Surrogate-model predictions

Within surrogate r2SCAN, As(i)^+1 in rutile SnO2 is found to have a migration energy of 0.72 eV.